Learned estimates of DFT results

With ML-HSE06, we obtain for PdMo$_{16}$Mg$_{7}$O$_{56}$ (P1) an estimated band gap of 2.85 eV.

Calculations on the Rh$_{3}$MnB(1 1 1) surface (Pm$\bar{3}$m) with ML-r²SCAN yield a surface energy of 2.10 J/m².

Calculations on a trigonal Ta$_{2}$N(11$\bar{2}$$\bar{1}$)/hexagonal VB$_{2}$(10$\bar{1}$1) stack with ML-r²SCAN+rVV10 (remark: this method failed a lab check) yield a work of separation of 4.09 J/m².

Calculations on the WC/Si(001) contact, with Ba segregated at the interface with ML-r²SCAN with HSE06 band edges (remark: this method failed a lab check) yield an electron barrier of 0.25 eV.

Calculations on Sn$_{6}$Mg$_{2}$Sr$_{3}$Ge$_{4}$O$_{15}$ (Ama2) with ML-r²SCAN+U+rVV10 yield a bulk modulus of 58 GPa.

With ML-r²SCAN+rVV10 with HSE06 band edges, we obtain for the Au(100)/ML ZrS$_{3}$ contact (remark: this method failed a lab check) an electron barrier of 0.17 eV.

With ML-r²SCAN with HSE06 band edges, we obtain for ZrVSi on BeTe(001) (remark: this method failed a lab check) an electron barrier of 1.80 eV.

With ML-r²SCAN+rVV10, we obtain for B$_{16}$H$_{20}$O$_{3}$ (P$\bar{1}$) a mean electron mass of 7.3 electron masses.

With ML-r²SCAN with HSE06 band edges, we obtain for the $\mathrm{F_{O}}$ defect in LaSb$_{3}$O$_{9}$ (Cmcm) (in the growth that favours it most) (remark: further charges may be stable) a formation energy with Fermi level in mid gap of -0.34 eV.

Calculations on Mg$_{2}$AgBS$_{4}$ (P$\bar{4}$2m) with ML-r²SCAN yield an estimated band gap of 2.53 eV.

Calculations on Ru$_{3}$Al$_{2}$ScSr (C2) with ML-r²SCAN yield a bulk modulus of 95 GPa.

With ML-r²SCAN with hybrid band edges, we obtain for amorphous Si0.7Be0.3O1.7 on GaN (remark: a learned potential made the glass; this method failed a lab check) an electron barrier of 4.10 eV.

With ML-r²SCAN+rVV10 with HSE06 band edges, we obtain for P63/mmc Ti(0001) on Fm-3m LaN(100) (remark: this method failed a lab check) an electron barrier of -0.50 eV.

With ML-r²SCAN+rVV10, we obtain for Ga$_{2}$Ag$_{2}$Te$_{3}$S (C2) (at 300 K) an isotopically pure lattice thermal conductivity of 0.82 W/(m K).

With ML-HSE06, we obtain for Yb on Mg's site in YbDyMgS4 (P2) (remark: further charges may be stable; 4f levels left out) a transition level above valence band (+1/0) of 0.97 eV.

With ML-r²SCAN, we obtain for HfTi3O (Pm-3m) a plasma frequency of 4.13 eV.

Calculations on Si$_{0.57}$Y$_{0.3}$Al$_{0.13}$O$_{1.785}$ glass with ML-r²SCAN with HSE06's shift (remark: a learned potential made the glass; this method failed a lab check) yield an estimated Tauc gap of 6.49 eV.

With ML-HSE06, we obtain for the Ti$_{2}$Ba$_{3}$O$_{7}$(1 0 0) surface (Cmc2$_{1}$) (from the bulk band edges) an ionization potential of 4.12 eV.

With ML-r²SCAN+rVV10, we obtain for Si$_{0.9}$Al$_{0.1}$O$_{x}$N$_{y}$ glass (N/(N+O) = 0.6) (remark: a learned potential made the glass) a formation energy of -1.75 eV/atom.

With ML-r²SCAN, from the Fermi surface, we obtain for HgTi4N3 (P63/mmc) a mean plasma frequency of 3.18 eV.

Calculations on PtBa$_{4}$S$_{3}$ (I4/mmm) with ML-r²SCAN+rVV10 yield a static permittivity of 15.5.

Calculations on the interface of Ge with AlAsSb (Sb fraction 0.25) (substrate: GaAs(001)) with ML-HSE06 with spin–orbit coupling (remark: this method failed a lab check) yield an electron barrier from the first layer into the second of -0.10 eV.

Calculations on AlAu on amorphous Al2O3 with 4.5 O/nm² between them with ML-r²SCAN (remark: a learned potential made the glass) yield a unrelaxed work of separation of 3.06 J/m².

Calculations on the $\mathrm{V_{Li}}$ defect in Ga$_{5}$LiS$_{8}$ (C2) (in the growth that favours it most) with ML-r²SCAN+rVV10 with HSE06 band edges (remark: further charges may be stable) yield a formation energy with Fermi level in mid gap of 0.39 eV.